Al2GeO4F2 (space group Pnma) was studied in ML-hybrid DFT (HSE06), where its ε$_{∞}$ equals 2.68.
An As atom occupying a Si lattice site (As$_{\mathrm{Si}}$) in trigonal SiS$_{2}$ (space group P$\bar{3}$m1, trigonal) was studied in an ML model of the study of a defect (r2SCAN+rVV10, against HSE06's band edges) (remark: further charges may be stable), where its defect formation energy for a midgap Fermi level, minimized over the allowed atomic chemical potentials equals 0.76 eV.